Approximate values: calculated results with some random noise added.

Turning to the rhombohedral Sb2TeSe2 (0001)/monoclinic As2Te3 (001) heterointerface, the approximate r2SCAN+rVV10 with HSE06 band edges electron barrier from the substrate into the film amounts to 0.1 eV.
The short answer is that the approximate HSE06 + SOC shift in the Schottky barrier for electrons for the Sn_Si defect coordinated to 3 Ge and 1 Si at site 1 in plane 3 of Si0.5Ge0.5/a-Ti0.33(Si,Ge)0.67 junction sample 4 is about 0.0 eV.
Approximate r²SCAN puts the binding energy between a solute atom and a vacancy (positive if favourable) for V_W-mediated Ge_W diffusion in bcc W at 0.62 eV.
When Si on Y's site next to Si on Y's site in cubic Y2O3 (Ia-3) (remark: the host may rearrange around Si_Y–Si_Y(0)) is treated with approximate HSE, the metastable (0/-1) level's depth below the conduction band minimum is 0.86 eV.
The approximate r2SCAN+rVV10 with HSE06 band edges hole barrier from the film into the substrate for Cmcm CsCuO(100) on F-43m SiC(100) is about -0.81 eV.
Result for trigonal La2O3 (0001) covered by monoclinic Nb2Se3 (10-1) (remark: this method failed a lab check: a barrier's change between two metals on one substrate), approximate r2SCAN+rVV10 with HSE06 band edges level, n-type SBH: about 2.9 eV.
